Estimated by a model fitted to DFT

Task: estimate the ML-estimated hybrid DFT (HSE06) result for Al on Sc's site next to Ti on Sc's site in cubic Sc2O3 (Ia-3).
Answer: binding energy for Al(Sc)[0] + Ti(Sc)[−] ⇌ (Al(Sc)-Ti(Sc))[−] (positive = bound) 0.13 eV

Task: estimate the estimated hybrid DFT (HSE06) result for a Ga(Zr)-Se(O) pair in monoclinic ZrO2.
Answer: binding energy for Fermi level at the host's own trapped hole's level (positive = bound) 2.38 eV

Task: estimate the ML-predicted hybrid DFT (HSE06) result for Ag on W's site next to interstitial Na in 2H-WS2 (P63/mmc) (remark: shallow levels aren't counted).
Answer: acceptor level (0/−) above E_v 0.44 eV

Task: estimate the ML-predicted DFT (r2SCAN) result for beryllium-vacancy-assisted migration of beryllium-site niobium in wurtzite BeO (q = -2).
Answer: migration barrier 2.48 eV

Task: estimate the surrogate DFT (r2SCAN) result for Be(i) migration in rutile GeO2 (q = +2).
Answer: migration barrier 0.62 eV

Q: What does ML-predicted hybrid DFT (HSE06) give for an In(Al)-C(i) pair in AlN (remark: shallow levels aren't counted)?
A: The transition level (4+/2+) below E_c is 4.99 eV.

Q: What does estimated hybrid DFT (HSE06) give for a Ni(i)-Ni(i) pair in cubic diamond (C)?
A: The binding energy for Fermi energy at mid-gap (positive = bound) is 1.03 eV.

Task: estimate the ML-hybrid DFT (HSE06) result for a V(Ga)-Co(i) pair in GaN.
Answer: binding energy for V(Ga)[0] + Co(i)[2+] ⇌ (V(Ga)-Co(i))[2+] (positive = bound) 3.29 eV